# Machine-learning estimates for possibly hypothetical materials

Y11CrTe12O48 [P2/m]; ML-r2SCAN+U; shear modulus G: 60 GPa
triclinic Nb$_{10}$TiFeCa$_8$Tl$_4$O$_{39}$ [P1]; ML-r2SCAN+U; E$_{form}$: -2.89 eV/atom
orthorhombic SnGa$_2$Be$_2$O$_7$ [Cmc2$_1$]; ML-r2SCAN; ε$_∞$: 3.56
cubic Cr$_4$AlPbS$_8$ [F$\bar{4}$3m]; ML-HSE06; predicted E$_g$: 0.00 eV
RbMnGa3 [Pm-3m], (211) surface; ML-r2SCAN; WF: 3.08 eV
spinel MgIn$_2$S$_4$(100) deposited on cubic Si(100), lattice match 2; ML-r2SCAN+rVV10 with HSE06 band edges; valence band offset ΔE$_v$ (positive if lower in Si): -1.62 eV
Ge$_{0.53}$Se$_{0.36}$Te$_{0.11}$ glass; ML-r2SCAN (remark: a learned potential made the glass); dielectric constant κ (static): 24.0
monoclinic C$_7$H$_6$ClN$_5$Zn [Cc]; ML-r2SCAN+rVV10; hole mass: 11.7 mₑ